Surrogate-model predictions

## 4H-CSi, defect pair of a carbon interstitial and interstitial vanadium
ML-estimated HSE results
pairing energy (energy released on pairing) for Fermi level in the middle of the gap: 3.11 eV

## ferroelectric orthorhombic HfO2, vacancy-copper pair (Vac_Hf–Cu_i)
ML-predicted HSE results
remark: shallow levels aren't counted
trap depth Ec − Et (1-/2-): 4.36 eV

## HfZrO4 [Pc], La on Zr's site next to interstitial N, an ordered alloy
estimated HSE results
pairing energy (energy released on pairing) for La_Zr¹⁻ + N_i²⁺ -> (La_Zr-N_i)¹⁺: 0.61 eV

## baddeleyite (O2Zr), manganese-silicon pair (Mn_Zr–Si_Zr)
ML-predicted HSE results
remark: shallow levels aren't counted
trap level Et − Ev (1-/2-): 2.83 eV

## θ-Al2O3, diffusion of interstitial carbon, net charge +4
ML-predicted r²SCAN results
migration barrier: 1.58 eV